Hf2TaO5N (P21/c), Ta migration by the vacancy mechanism, charge: 2, path: the easiest by ML-r2SCAN+rVV10 on a learned potential's paths -> migration barrier Em 3.35 eV
Ti2In2Bi3RuO16 (P-1, No. 2), In vacancy diffusion, ion charge: 2, path: the easiest by ML-r2SCAN on a learned potential's paths -> migration barrier Em 2.43 eV
Mg3TiN3 (P63/mmc, No. 194), Mg vacancy diffusion, ion charge: 2, path: the easiest by ML-r2SCAN on a learned potential's paths -> migration barrier Em 0.95 eV
CsKMg2P2 (C2), Mg migration by the vacancy mechanism, path: the easiest by ML-r2SCAN on a learned potential's paths -> migration barrier Em 0.94 eV
Sn3N (P6322, No. 182), N_i diffusion, path: the easiest by ML-r2SCAN on a learned potential's paths -> migration barrier Em 0.80 eV
indium monosulfide (InS) (Pnnm, No. 58), S_i diffusion, path: the easiest by ML-r2SCAN on a learned potential's paths -> migration barrier Em 0.96 eV
Hf3ZnC2Bi (R3m, No. 160), C_i diffusion, path: the easiest by ML-r2SCAN on a learned potential's paths -> migration barrier Em 1.09 eV
ordered Ba0.5Sr0.5Y2O4 (Pmc21, No. 26), Ba vacancy diffusion, ion charge: 3, path: the easiest by ML-HSE06 on a learned potential's paths -> migration barrier Em 1.13 eV